single-layer MoS2/Ru (0001); ML-r2SCAN+rVV10 with HSE06 band edges (remark: this method failed a lab check); electron injection barrier 0.7 eV
Sr3InO in Pm-3m; ML-HSE06 hybrid DFT; predicted bandgap 0.0 eV
Li3GeSeF3 in Cm; ML-r2SCAN+rVV10; predicted bandgap 2.4 eV
AlAs1−xSbx (x = 0.0625)/AlxGa1−xAs (x = 0.4375) heterojunction, pseudomorphic on InAs(001); ML-HSE06 + spin-orbit coupling (remark: this method failed a lab check); barrier height for holes going from the first layer to the second layer -0.2 eV
AgMg2GaSe4 in R3; an ML model of an optimally tuned hybrid with spin-orbit coupling; predicted bandgap 3.0 eV
amorphous Sr51Ti25Si24 oxide; ML-r2SCAN meta-GGA (remark: a learned potential made the glass); predicted gap with tail states 3.6 eV
Gd2Ir2O7 in Fd-3m; ML-r2SCAN and HSE06; static dielectric constant ε0 17
Si1−xGex (x = 0.9375)/Si1−xGex (x = 0.75) heterojunction, pseudomorphic on GaAs(110); ML-HSE06 + spin-orbit coupling (remark: this method failed a lab check); barrier height for holes going from the first layer to the second layer 0.1 eV
PbPdSe (100) in P2_13; ML-r2SCAN meta-GGA; work function 4.5 eV
Ta3O6N in Cm; ML-HSE06 hybrid DFT; high-frequency relative permittivity 4.9
face-centered cubic Al (111)/cubic NbO (100) interface, lattice match 4; ML-r2SCAN+rVV10 (remark: this method failed a lab check); interface separation energy 3.1 J m-2
Rb3GeS3 in C2/m; ML-r2SCAN+rVV10; predicted bandgap 2.7 eV
single-layer MoSe2/Cd (0001); ML-r2SCAN+rVV10; ideal work of separation (unrelaxed) 0.5 J m-2
BaPt2Bi2 in P2_1/m; ML-r2SCAN+rVV10; intraband plasma frequency 3.8 eV
MgGa2Se2S2 in R-3m, zinc on the gallium site; ML-r2SCAN+rVV10 with HSE06 band edges (remark: further charges may be stable); trap level Et − Ev (-/0) 0.7 eV
Sr4LaTaO8 in Cmmm; ML-r2SCAN meta-GGA; static dielectric constant ε0 29
Sn3O2Br2 in Cmcm; ML-r2SCAN+rVV10; formation energy -1.1 eV/atom
non-crystalline Lu0.75Hf0.25O1.63; ML-r2SCAN+rVV10 (remark: a learned potential made the glass); elastic modulus (E) 128 GPa
In4As2Se6S3 in P-4; ML-r2SCAN+rVV10; conduction-band effective mass 0.8 m₀
cubic ZrO2 (111)/tetragonal Ba2ZnN2 (101) interface; ML-r2SCAN+rVV10 (remark: this method failed a lab check); interface separation energy 0.5 J m-2
Ni2Sb6Au3F in P-3m1; ML-r2SCAN meta-GGA; intraband plasma frequency 4.3 eV
SiSe in Cmc2_1; ML-HSE06+D3; predicted bandgap 1.0 eV
CeSeS in P3m1; ML-r2SCAN+rVV10; valence-band hole effective mass 1.3 m₀
β-W, Mn at infinite dilution; ML-r2SCAN meta-GGA; impurity solution energy relative to its pure element 0.5 eV
Ag2SrI4 in C2/m; ML-r2SCAN+rVV10; formation energy -0.9 eV/atom
K2SiO4 in C2/m, (11-1) surface; an ML model of the study of adsorption in HSE06 (starting from r2SCAN's structures); adsorption energy E_ads of C at the HSE06 level 4.4 eV
MnCr2HgS6 in R3; ML-r2SCAN meta-GGA; bulk elastic modulus 88 GPa
Hf3ZrS8 in R-3m, niobium on the zirconium site; ML-r2SCAN+rVV10 with HSE06 band edges (remark: further charges may be stable); trap level Et − Ev (0/+) 1.1 eV
NaSbO3 in Fd-3m; ML-r2SCAN meta-GGA; high-frequency relative permittivity 3.2
amorphous SiO2/HfO2 with an oxide layer of 50% Ba and 50% Zr, at 3.6×10¹⁴ cations/cm²; ML-r2SCAN meta-GGA (remark: a learned potential made the glass; this method failed a lab check; the HfO2 is largely crystalline); ΔVT -0.86 V
ScNiIn2 (001) in Amm2; an ML model of the study of adsorption in HSE06+D4 (starting from r2SCAN's structures); energy of adsorption of hydrogen from D4-corrected HSE06 -0.4 eV
Mg5CrCo3S12 in P1, one cobalt and one sulfur atom with their lattice sites swapped, charge: 0; ML-r2SCAN meta-GGA; close anti-site pair energy 3.4 eV